Learned estimates of DFT results for known or invented materials (not simulated directly).

Compound & Symmetry & Functional & Predicted band gap [eV] \\
\hline
TaNbP2 & Imm2 & ML-DFT-PBEsol & 0.00 \\
Sr$_2$InGaTe$_5$ & No. 36 & ML-r²SCAN+rVV10 & 0.80 \\
SrLaAu$_2$Ge$_2$ & No. 44 & ML-DFT (r2SCAN) & 0.00 \\
RbV2AgCl12 & P-1 & ML-r²SCAN+U+rVV10 & 0.57 \\